Crystal; Symmetry; Theory; Electronic DOS g(EF) [per eV per atom]
Te2ZrC3; P-6m2, No. 187; ML-r2SCAN; 0.216
Sc2ZnCa; P63/mmc; ML-r2SCAN; 0.80
RhInSb2; Amm2, No. 38; ML-r2SCAN+rVV10; 0.381
RbAu4Pb4; P4_2/nmc, No. 137; ML-r2SCAN+rVV10; 0.348